Machine-learning estimates, not calculations

With ML-estimated r2SCAN, we obtain for N substituting Si and migrating via a Si vacancy in charge state +2 in SiC (3C) a long-range migration barrier of 7.01 eV.